Q: What does ML-r2SCAN give for tetragonal La2 Pd4 Sn3 Y1 (P-4m2, no. 115)?
A: The reflectivity at the dip wavelength is 36.5 %.

Q: What does ML-r2SCAN give for Mg2VY3 (R-3m)?
A: The reflectivity at the dip wavelength is 50.2 %.

Task: estimate the ML-r²SCAN+rVV10 result for SbAsSe4 (Cmm2).
Answer: reflectivity at the dip wavelength 43.5 %

Q: What does ML-r2SCAN give for orthorhombic Bi1 O8 Pd1 Ti1 Zr6 (Pmmm, no. 47)?
A: The reflectivity at the dip wavelength is 31.1 %.

Q: What does ML-r2SCAN give for orthorhombic Co10 Sc1 Zr1 (Pmmm, no. 47)?
A: The reflectivity at the dip wavelength is 55.2 %.

Q: What does ML-r2SCAN give for tetragonal ordered OsNiCuIn0.5Ga0.5 (P-4m2, no. 115)?
A: The reflectivity at the dip wavelength is 47.1 %.

Q: What does ML-r2SCAN give for cubic Co2 Cu2 Nb1 Pd1 Ru1 (Fm-3m, no. 225)?
A: The reflectivity at the dip wavelength is 57.8 %.

Q: What does ML-r²SCAN+rVV10 give for triclinic Ir1 Nb9 Se20 (P-1, no. 2)?
A: The reflectivity at the dip wavelength is 29.1 %.

Q: What does ML-r2SCAN give for tetragonal Cu3 Ge4 Sc1 Sr2 (P-4m2, no. 115)?
A: The reflectivity at the dip wavelength is 41.2 %.

Q: What does ML-r2SCAN give for tetragonal As1 Au2 La2 (P4/mbm, no. 127)?
A: The reflectivity at the dip wavelength is 41.4 %.

Q: What does ML-r2SCAN give for Ba2SrCr2 (R-3m)?
A: The reflectivity at the dip wavelength is 42.3 %.

Task: estimate the ML-r2SCAN result for hexagonal Al1 La2 P1 Pd2 (P-6m2, no. 187).
Answer: reflectivity at the dip wavelength 34.8 %

Task: estimate the ML-r2SCAN result for cubic Au1 Cu4 Te1 (F-43m, no. 216).
Answer: reflectivity at the dip wavelength 51.1 %

Task: estimate the ML-r2SCAN result for orthorhombic Cr4 Ta2 Ti1 V4 (Pmm2, no. 25).
Answer: reflectivity at the dip wavelength 55.2 %

Q: What does ML-r²SCAN+rVV10 give for monoclinic La1 Sb4 Sr2 Zr1 (P2/m, no. 10)?
A: The reflectivity at the dip wavelength is 26.2 %.

Q: What does ML-r2SCAN give for tetragonal In4 Pd2 Sc1 (P4/mmm, no. 123)?
A: The reflectivity at the dip wavelength is 46.9 %.

Task: estimate the ML-r2SCAN result for orthorhombic Ni6 Zn1 Zr5 (Immm, no. 71).
Answer: reflectivity at the dip wavelength 42.8 %

Q: What does ML-r2SCAN give for hexagonal As2 Ni1 Sc2 (P63/mmc, no. 194)?
A: The reflectivity at the dip wavelength is 39.1 %.

Task: estimate the ML-r2SCAN result for trigonal Ba1 Pb2 Y2 (P-3m1, no. 164).
Answer: reflectivity at the dip wavelength 40.2 %

Q: What does ML-r2SCAN give for tetragonal Ca4 Ga12 Ir9 Mg3 Zr2 (P-4m2, no. 115)?
A: The reflectivity at the dip wavelength is 48.8 %.

Task: estimate the ML-r2SCAN result for ScZrMn4Ge4 (P4/mmm).
Answer: reflectivity at the dip wavelength 43.6 %

Task: estimate the ML-r2SCAN result for monoclinic Co1 Hf1 Ni1 Ti1 (P2/m, no. 10).
Answer: reflectivity at the dip wavelength 44.6 %

Q: What does ML-r2SCAN give for tetragonal Au1 Fe8 (I4/mmm, no. 139)?
A: The reflectivity at the dip wavelength is 49.3 %.

Q: What does ML-r2SCAN give for MgRe2Au2 (I4/mmm)?
A: The reflectivity at the dip wavelength is 53.4 %.

Q: What does ML-r2SCAN give for rhombohedral Al1 Au11 K3 Mg2 Y1 (R-3m, no. 166)?
A: The reflectivity at the dip wavelength is 53.1 %.

Q: What does ML-r2SCAN give for tetragonal Ca2 Hg1 O2 Sr4 (I4/mmm, no. 139)?
A: The reflectivity at the dip wavelength is 25.9 %.

Task: estimate the ML-r2SCAN result for cubic Au6 Ga1 La2 (Fm-3m, no. 225).
Answer: reflectivity at the dip wavelength 47.9 %

Task: estimate the ML-r2SCAN result for orthorhombic In1 Sn3 Sr2 (Fmmm, no. 69).
Answer: reflectivity at the dip wavelength 45.9 %

Task: estimate the ML-r2SCAN result for orthorhombic Ca1 Ga3 La2 Rh1 (Imm2, no. 44).
Answer: reflectivity at the dip wavelength 49.1 %

Task: estimate the ML-r²SCAN+rVV10 result for Sr2S (P4/nmm).
Answer: reflectivity at the dip wavelength 11.2 %

Task: estimate the ML-r2SCAN result for CaRh4Si3 (P4/mmm).
Answer: reflectivity at the dip wavelength 48.2 %

Task: estimate the ML-r2SCAN result for Hf5Mg3Ge5O2 (P4/mmm).
Answer: reflectivity at the dip wavelength 42.8 %